Machine-learning estimates, not calculations

## α-Al(111)/α-Co2Si(100) junction
estimated r2SCAN+rVV10 results
work of separation: 4.4 J m⁻²

## trigonal ZrSe2(0001)/monoclinic Ta2O5(100) junction
estimated r2SCAN+rVV10 results
work of separation: 0.3 J m⁻²

## F-43m GaAs(111)B on P63mc ZnS(0001)A [4H polytype]
estimated r2SCAN+rVV10 results
work of separation: 2.2 J m⁻²

## film of La(001) on ScPO4(100)
estimated r2SCAN+rVV10 results
remark: this method failed a lab check: a work of adhesion's change between two substrates
work of separation: 1 J m⁻²

## cubic CoSi(100)/monoclinic TiO(20-1) junction
estimated r2SCAN+rVV10 results
work of separation: 2.7 J m⁻²

## hexagonal Co(10-11)/hexagonal Zn(0001) junction
estimated r2SCAN+rVV10 results
work of separation: 3.2 J m⁻²

## MAX-phase Ti2GaN(0001)/TiSi2(010) (Cmcm) junction
estimated r2SCAN+rVV10 results
work of separation: 5.2 J m⁻²

## cubic Ti2C(100)/tetragonal AlInAs2(001) [zincblende (100)] junction
estimated r2SCAN+rVV10 results
remark: this method failed a lab check: work of separation
work of separation: 2.2 J m⁻²

## Fm-3m Co2MnSi(110) on Pm-3m BaSnO3(100)
estimated r2SCAN+rVV10 results
remark: this method failed a lab check: work of separation
work of separation: 2 J m⁻²

## α-Al(100)/cubic ScPt3(110) junction
estimated r2SCAN+rVV10 results
work of separation: 4.9 J m⁻²

## orthorhombic YGe(111)/CrB-type NiB(010) junction
estimated r2SCAN+rVV10 results
work of separation: 2.4 J m⁻²

## tetragonal Sn(100)/orthorhombic InOF(100) junction
estimated r2SCAN+rVV10 results
remark: this method failed a lab check: work of separation
work of separation: 1.1 J m⁻²